CeSc4TaSe3O8 (space group R-3m) by ML-DFT-r2SCAN => E_f -3.14 eV atom⁻¹
a-ZrO2/crystalline TaYN2 interface by ML-DFT-r2SCAN (remark: a learned potential made the glass; this method failed a lab check) => effective metal work function 3.59 eV
Sn (space group I41/amd), dilute La solute by ML-DFT-r2SCAN => ΔH_sol (elemental solute reference) -1.61 eV
β-AlGaO3/β-AlIn0.25Ga0.75O3 on β-Al0.5In0.25Ga1.25O3(001) by an ML model of a dielectric-dependent hybrid + spin-orbit coupling (remark: this method failed a lab check) => barrier height for holes going from β-AlGaO3 to β-AlIn0.25Ga0.75O3 0.04 eV
Pt (space group Fm-3m), dilute W dopant by ML-DFT-r2SCAN => ΔH_sol (elemental solute reference) -1.91 eV
MgCoGeO4 (space group Imma), Ni_Co defect by ML-DFT-HSE06 (remark: further charges may be stable) => acceptor ionization energy (-/0) 3.54 eV
In11S16 (space group R-3m), (01-12) face by ML-rev-vdW-DF2 => workfunction 5.27 eV
a-Al2O3/Ni3Al interface by ML-DFT-r2SCAN (remark: a learned potential made the glass; this method failed a lab check) => effective metal work function 4.26 eV
melt-quenched amorphous Ge26S40Sn34 by ML-r2SCAN+rVV10 (remark: a learned potential made the glass) => formation energy per atom (E_form) -0.19 eV atom⁻¹
Li2Tl2SiN4 (space group Ibam), (101) face by ML-DFT-r2SCAN => valence band maximum below the vacuum level 4.57 eV
ordered Mg0.8Zn0.2Se (space group R3m) by ML-DFT-r2SCAN => CBM effective mass 0.209 m₀
melt-quenched amorphous Y67H24C9 (ρ = 2.323 g/cm³) by ML-r2SCAN+rVV10 (remark: a learned potential made the glass) => formation energy per atom (E_form) -0.23 eV atom⁻¹
Y2Ag2Pt3Au3 (space group Pm-3m), (211) surface by ML-r2SCAN+rVV10 => surface formation energy 1.49 J/m2
Ca2NiWO6 (space group C2/m) by ML-r2SCAN+U => predicted energy band gap 3.39 eV
HfZr3Nb (space group R3), (0001) surface by ML-r2SCAN+rVV10 => surface formation energy 2.02 J/m2
MgBe2N2(10-11) deposited on monoclinic HfZrO4(001) [ferroelectric hafnia (100)] by ML-r2SCAN+rVV10 (remark: this method failed a lab check) => ideal work of separation 1.50 J/m2
LiGaW2O8 (space group P2/c), S_O defect by ML-DFT-HSE06 (remark: further charges may be stable) => ε(0/+) − E_v 1.99 eV
KTi3Zn6Ge4AsO23 (space group R3) by ML-DFT-r2SCAN => E_f -2.04 eV atom⁻¹
NiSn2Te3 (space group P3), neutral Te vacancy, Te-rich by ML-DFT-r2SCAN => defect formation enthalpy ΔH_f 1.54 eV
Be3ZnS4O16 (space group P63mc), N_S defect by ML-DFT-HSE06 (remark: further charges may be stable) => acceptor ionization energy (-/0) 3.06 eV
Li(110) on LaPO4(001) (monazite structure) by ML-r2SCAN+rVV10 (remark: this method failed a lab check) => ideal work of separation 0.90 J/m2
Ca3Se2S (space group P-3m1) by ML-DFT-HSE06 => electronic part of the relative permittivity (ε_el) 4.81
Ti2Pd/CdZnTe2(001) Schottky junction by ML-DFT-r2SCAN => areal energy density of the interface 0.45 J/m2
Li2ZnSiSe4 (space group I-4) by ML-r2SCAN+rVV10 => modulus of rigidity (G) 18.8 GPa